| compound | space group | case | method | remark | result |
|---|---|---|---|---|---|
| Al2Ir3Zr | P4/mmm, No. 123 | - | ML-r2SCAN | - | predicted bandgap energy 0.00 eV |
| Al0.6875Ga0.3125As0.3125Sb0.6875/AlAs0.5Sb0.5 on InAs(110) | - | - | ML-HSE06+SOC | this method failed a lab check | valence-band offset (Al0.6875Ga0.3125As0.3125Sb0.6875 minus AlAs0.5Sb0.5) 0.24 eV |
| amorphous SiO2/HfO2 with a mixed-oxide dipole layer (50% Ag, 50% Th) | - | - | ML-r2SCAN | a learned potential made the glass; this method failed a lab check; the HfO2 is largely crystalline | Vth shift -0.761 V |
| Zr8Sb3O4 | C2/m, No. 12 | - | ML-r2SCAN | - | resistivity ρ at 300 K 111 μΩ-cm |
| Cs2KU2Si4O14 | P2/m | Si migration by the vacancy mechanism, charge: 2, path: the easiest | ML-r²SCAN+U on a learned potential's paths | - | diffusion energy barrier 2.57 eV |
| IrSn2Ga4Mg3 | P-6m2, No. 187 | - | ML-r2SCAN | - | predicted bandgap energy 0.00 eV |
| InAuZr | F-43m, No. 216 | Be replacing In (Be_In), defect formation energy minimized over growth conditions | ML-r²SCAN with HSE06 band edges | further charges may be stable | formation energy with the Fermi level at midgap 2.07 eV |
| Al0.0625Ga0.9375P0.1875Sb0.8125/Cd0.4375Mg0.5625S0.6875Se0.3125 interface on AlP0.125Sb0.875(110) | - | - | ML-HSE06+SOC | this method failed a lab check | conduction-band offset (Cd0.4375Mg0.5625S0.6875Se0.3125 minus Al0.0625Ga0.9375P0.1875Sb0.8125) -0.17 eV |
| alumina/crystalline Zr3Mg interface | - | - | ML-r2SCAN | a learned potential made the glass | unrelaxed W_sep 3.45 J m⁻² |
| Mn2Si (013) surface | Pnma, No. 62 | - | ML-RPBE | - | DFT (RPBE) adsorption energy for H* -0.64 eV |
| amorphous Sb34Te47Ge19 | - | - | ML-r²SCAN+rVV10 | a learned potential made the glass | E 24.2 GPa |
| Ca2Si3O8 (10-1) surface | P2_1/c, No. 14 | - | ML-r2SCAN | - | ionization potential 6.04 eV |
| VSnMnO6 | Pca2_1, No. 29 | - | ML-r²SCAN+U | - | average electron effective mass 2.46 m0 |
| Sr4Ge2AsPbI11 | C2/m, No. 12 | - | ML-r2SCAN | - | ion-clamped dielectric constant (r²SCAN) 5.46 |
| amorphous SiO2/HfO2 with a mixed-oxide dipole layer (50% Ta, 50% Tm) | - | - | ML-r2SCAN | a learned potential made the glass; this method failed a lab check; the HfO2 is largely crystalline | Vth shift -0.083 V |
| La4SnO7 | Pmn2_1, No. 31 | - | ML-r2SCAN | - | static dielectric constant ε0 25.9 |
| amorphous 81.5SiO2–8.7Sc2O3–9.8TiO2 (mol%) | - | - | ML-r2SCAN | a learned potential made the glass | predicted E_gap (incl. tail states) 3.56 eV |
| Ba5Ta3InBr2O13 | P63 | - | ML-r2SCAN | - | average electron effective mass 1.24 m0 |
| alumina/crystalline TaZr interface | - | - | ML-r2SCAN | a learned potential made the glass; this method failed a lab check | effective work function (EWF) 3.72 eV |
| W3La8N8 | C2/m, No. 12 | - | ML-r2SCAN | - | ΔEf -1.24 eV per atom |
| InNaBr2 | Fd-3m, No. 227 | - | ML-r²SCAN+rVV10 | - | average electron effective mass 0.48 m0 |
| Rb3PuO4(OH)2·3H2O | C2/c, No. 15 | - | ML-r2SCAN | - | bulk modulus K 27.8 GPa |
| BaSiAs2 | C2/c | - | ML-r²SCAN+rVV10 | - | mh 1.15 m0 |
| HgxCd1−xS (x = 0.4375)/InxAl1−xAs (x = 0.6875) interface on GaAs(001) | - | - | ML-HSE06+SOC | this method failed a lab check | conduction-band offset (In0.6875Al0.3125As minus Hg0.4375Cd0.5625S) 0.83 eV |
| yttrium (0001)/1L-HfSe2 contact | - | - | ML-r²SCAN+rVV10 | - | unrelaxed work of adhesion 2.13 J m⁻² |
| alumina/crystalline Ta3Ni interface, with 7 O/nm² at the interface | - | - | ML-r2SCAN | a learned potential made the glass | unrelaxed W_sep 2.12 J m⁻² |
| Sn9Y2Pt | Ia-3, No. 206 | - | ML-r2SCAN | - | bulk modulus K 63 GPa |
| CuNi3 | P4/mmm, No. 123 | neutral vacant Cu site (Vac_Cu), Cu-rich regime | ML-r2SCAN | - | formation energy 1.47 eV |
| lead hafnate/BaxSr1−xZrO3 (x = 0.5) interface on BaZr0.5Ti0.5O3(001) | - | - | an ML model of a dielectric-dependent hybrid+SOC | this method failed a lab check | conduction-band offset (Ba0.5Sr0.5ZrO3 minus PbHfO3) 1.18 eV |
| Ir3AsSe7 | R3, No. 146 | - | ML-r²SCAN+rVV10 | - | ΔEf -0.38 eV per atom |
| MgSb2O6 | P321 | at 300 K | ML-r2SCAN | - | phonon thermal conductivity of the isotopically pure crystal 16.9 W/m·K |
| Ca2Mg3O4F2 | I4/mmm | - | ML-r2SCAN | without LO-TO splitting | ω_max(Γ) 629 cm⁻¹ |